# Approximate values from a learned model

ML-r2SCAN with HSE06 band edges run on TiSi on top of H-terminated diamond(110) (remark: this method failed a lab check) finished: n-SBH = 4.88 eV
ML-r2SCAN+rVV10 run on hexagonal gallium tin oxide Ga2Sn2O3 [P6_3/mmc, No. 194] finished: shear modulus = 38.9 GPa
ML-DFT-r2SCAN run on PdGa5 on top of ZnTe(110) finished: γ_int = 0.47 J/m2
ML-DFT-HSE06 run on tetragonal B2SeC [I-42d, No. 122], (1 1 0) surface, from the bulk band edges finished: IP = 5.55 eV
ML-r2SCAN+rVV10 run on NbS2–1L-WSi2N4 interface finished: Wad (unrelaxed) = 0.33 J/m2
ML-DFT-r2SCAN run on orthorhombic yttrium iron silicide YFeSi [Pnma, No. 62], neutral Si vacancy, at the Si-rich extreme finished: ΔEf = 3.20 eV
ML-r2SCAN+rVV10 run on glassy Al-Ta-O (cation ratio Al:Ta = 82:18) (remark: a learned potential made the glass) finished: elastic modulus = 148 GPa
ML-DFT-HSE06 run on orthorhombic scandium beryllium gallium telluride Sc3Be2Ga3Te8 [P222_1, No. 17] finished: predicted energy band gap = 0.50 eV
ML-DFT-r2SCAN run on Sm3Y2Zr8AlO25 [P2] finished: formation enthalpy = -3.72 eV atom⁻¹
ML-r2SCAN+rVV10 run on CsCl-type TlCl(100) deposited on tetragonal Si3Ge(110) [diamond structure (100)] (remark: this method failed a lab check) finished: interface separation energy = 0.50 J/m2
ML-DFT-r2SCAN run on amorphous Ga62Ge24Al14 oxide (remark: a learned potential made the glass) finished: static dielectric constant ε0 = 10.2
ML-r2SCAN+rVV10 with HSE06 band edges run on monoclinic ZnV2O6(10-1)/tetragonal CuGaS2(101), fit 2 finished: ΔEv (ZnV2O6 relative to CuGaS2) = -2.51 eV